Estimates, from a fitted model

compound | ML-estimated enthalpy of formation [eV/atom]
Rb2PuCd3Cl12 -1.77
thorium pyrophosphate -3.10
NpMn -0.11
Zr0.9215Th0.0485Se2 -1.54
UTc2 -0.09
U2.82Ti0.18O6 -3.72
CsUO3 -3.16